ML estimates for materials that may not exist (not simulated directly)

With ML-r2SCAN, we obtain for the (101) surface of TaTi3SiC (I41/amd) a nitrogen adsorption energy calculated with the r²SCAN functional of -2.9 eV.